Machine-learning estimates, not calculations

Crystal & Theory & Work of separation [J/m²] \\
\hline
CaS (100) (Fm$\bar{3}$m)/Cu$_3$VSe$_4$ (100) (P$\bar{4}$3m) interface & ML-estimated r²SCAN+rVV10 & 0.8 \\